Predictions of a model fitted to DFT for known or invented materials (not calculations):

ML-DFT (r2SCAN) run on Zn3GaSr (space group #107) finished: θ_Debye = 281 K